Estimated by a model fitted to DFT

Pm-3n V3Sn(100) on P-6m2 ZrTe(10-11) by estimated r2SCAN+rVV10 -> work of separation 2.95 J/m²
face-centered cubic Al(111) on rhombohedral SbI<sub>3</sub>(10-11) by estimated r2SCAN+rVV10 (remark: this method failed a lab check: work of separation) -> work of separation 0.72 J/m²
Ni(001)/Ti-terminated aluminium diboride-type TiB<sub>2</sub>(0001) interface by estimated r2SCAN+rVV10 (remark: this method has passed no lab check, and failed one on pairs that react) -> work of separation 5.93 J/m²
K(110)/zircon-type HfSiO<sub>4</sub>(101) interface by estimated r2SCAN+rVV10 (remark: this method failed a lab check: a work of adhesion's change between two substrates) -> work of separation 0.92 J/m²